Calculated results with some random noise added

approximate DFT-HSE06 predicts that Si on Al's site next to a vacancy of N in wurtzite AlN (P63mc) has an association energy ((Si_Al–V_N)²⁺ from Si_Al⁺ + V_N⁺, > 0 is attractive) of -1.23 eV.